* (100)-oriented La2Au3GaAl4 surface in P-4m2: ML-RPBE OH adsorption energy (RPBE) -1.52 eV
* (31-2)-oriented Zr4NbC4 surface in C2/m: ML-DFT (r2SCAN) r²SCAN ΔE_ads(O) -3.11 eV
* (111)-oriented Cu6CdO8 surface in Fm-3m: ML-RPBE adsorption energy of atomic hydrogen at the GGA-RPBE level -1.32 eV
* (110)-oriented YMg4CoNi2 surface in P42/nnm: ML-RPBE adsorption energy of atomic hydrogen at the GGA-RPBE level -0.66 eV
* (103)-oriented Ti3WSi4 surface in I4/mmm: an ML model of the study of adsorption in HSE06+D4 (starting from r2SCAN's structures) HSE06+D4 adsorption energy of hydrogen -0.70 eV
* (100)-oriented Sc3Al surface in Pm-3m: ML-BEEF-vdW, on RPBE's structures adsorption energy ΔE_O calculated with the BEEF-vdW functional -3.77 eV
* (110)-oriented Mg14BeAl surface in P4/mmm: ML-RPBE adsorption energy of atomic chlorine at the GGA-RPBE level -1.81 eV
* (101)-oriented ZrMo2 surface in I4/mmm: an ML model of the study of adsorption in HSE06 (starting from r2SCAN's structures) HSE06-calculated hydrogen adsorption energy ΔE_H -1.07 eV
* VIrPd2 in Ama2, (010) surface: an ML model of the study of adsorption in HSE06+D4 (starting from r2SCAN's structures) HSE06+D4 adsorption energy of hydrogen -0.80 eV
* (021)-oriented LaMn2SiC surface in Cmcm: ML-RPBE adsorption energy of atomic oxygen at the GGA-RPBE level -1.71 eV
* (115)-oriented Ta3Ti4NbSn8 surface in Fmm2: an ML model of the study of adsorption in HSE06 (starting from r2SCAN's structures) HSE06-calculated hydrogen adsorption energy ΔE_H -0.98 eV
* (20-3)-oriented Sr4UN4 surface in C2/m: an ML model of the study of adsorption in HSE06+D4 (starting from r2SCAN's structures) HSE06+D4 adsorption energy of hydrogen -1.09 eV
* (110)-oriented ScFe2Ga surface in Fm-3m: ML-RPBE adsorption energy of atomic nitrogen at the GGA-RPBE level -1.81 eV
* (211)-oriented CuZrSnS4 surface in Imma: an ML model of the study of adsorption in HSE06+D4 (starting from r2SCAN's structures) E_ads of NH3 (HSE06+D4) -1.21 eV
* (0001)-oriented K2Ca3Rh9P7 surface in P-6: ML-RPBE adsorption energy of atomic sulfur at the GGA-RPBE level -1.66 eV
* (102)-oriented CdBeTe2 surface in I-42d: an ML model of the study of adsorption in HSE06 (starting from r2SCAN's structures) HSE06-calculated fluorine adsorption energy ΔE_F 0.15 eV
* (010)-oriented TaAl2P4 surface in Immm: ML-RPBE adsorption energy of atomic nitrogen at the GGA-RPBE level 0.19 eV
* HfTa5C6 in C2/m, (20-1) surface: an ML model of the study of adsorption in HSE06 (starting from r2SCAN+rVV10's structures) HSE06-calculated hydrogen adsorption energy ΔE_H -0.08 eV
* (010)-oriented MgAl6 surface in Cmcm: ML-RPBE adsorption energy of atomic hydrogen at the GGA-RPBE level 0.12 eV
* (201)-oriented LaGeNbSe5 surface in Pnma: an ML model of the study of adsorption in HSE06+D4 (starting from r2SCAN's structures) HSE06+D4 adsorption energy of sulfur -0.34 eV
* (312)-oriented MnRh4AuGa2 surface in P4/mmm: an ML model of the study of adsorption in HSE06+D4 (starting from r2SCAN's structures) HSE06+D4 adsorption energy of oxygen 0.26 eV
* Be2LaCuCa2Mo2O12 in P21, (001) surface: an ML model of the study of adsorption in HSE06+D4 (starting from r2SCAN's structures) E_ads of CO (HSE06+D4) -1.11 eV
* (010)-oriented Y6ThSi4S3 surface in Cmmm: an ML model of the study of adsorption in HSE06 (starting from r2SCAN's structures) HSE06-calculated oxygen adsorption energy ΔE_O -1.10 eV
* (0001)-oriented KTmAgO2 surface in R3m: ML-RPBE adsorption energy of atomic hydrogen at the GGA-RPBE level -0.08 eV
* (0001)-oriented SrRh2Zn surface in R-3m: ML-DFT (r2SCAN) r²SCAN ΔE_ads(H) -0.68 eV
* (010)-oriented Ni4Ge2As3S3 surface in P21: ML-RPBE adsorption energy of atomic oxygen at the GGA-RPBE level 1.31 eV
* Mg4Pt3Al in I4/mmm, (213) surface: ML-BEEF-vdW, on RPBE's structures adsorption energy ΔE_O calculated with the BEEF-vdW functional -1.46 eV
* (001)-oriented U3Sb5S surface in Pmmn: ML-RPBE OH adsorption energy (RPBE) -0.68 eV
* (111)-oriented FeCoNiIr surface in Pmmm: ML-RPBE adsorption energy of atomic chlorine at the GGA-RPBE level -0.99 eV
* (210)-oriented Ti5AgAl4 surface in P4/mmm: ML-DFT (r2SCAN) r2SCAN Ead(CH3) -0.23 eV
* (010)-oriented KMgAsO4 surface in Pc: ML-RPBE COOH adsorption energy (RPBE) 0.26 eV
* (20-21)-oriented Mn2Cu3Si surface in P-3m1: ML-DFT (r2SCAN) r²SCAN ΔE_ads(Cl) -1.76 eV